Estimates, from a fitted model

Table. ML-estimated band gap [eV].
Rb3LuV2O8: 3.6
Ga0.05In0.95CuTe2: 1.0
Ag0.06Li1.94Ga2GeS6: 3.6
Tl2Te0.95Zr0.05Cl6: 2.5
GaAgP2O7: 4.6
K2BiAsWO8: 3.2
cubic NaCl0.9Br0.1 (Fm-3m): 7.9
Cu2ZnSn0.45Ge0.55S4 (I-4): 1.8
ZnW0.15Mo0.85O4: 3.6
Zn0.43Hg0.57S: 1.6
Gd2ZnO4: 4.6
MgPO2S: 5.4
monoclinic Y4Zr(SeO)4 (C2/m): 1.2
InHg4As4.29Br1.71: 1.4
Li2MgC6: 3.3
Cu3Co(OH)6Cl2: 2.6
SrCe6Sn3S16: 1.5
Nb2WO8: 3.1
BiTeF0.7I0.3: 0.53
Al3FeNCl5O2 (P-1): 3.1
Tl0.6Li1.4Te: 1.6
rhombohedral Ge0.3Sn0.7Bi2Te4 (R-3m): 0.20
CdInBS4: 3.0
Mg0.01Bi1.99S3: 1.3